Surrogate-model predictions

compound & functional & ideal work of separation [J m-2] \\
\hline
orthorhombic MgNb$_2$O$_6$(100) grown on orthorhombic BaSiN$_2$(010) & ML-predicted r2SCAN+rVV10 & 1.31 \\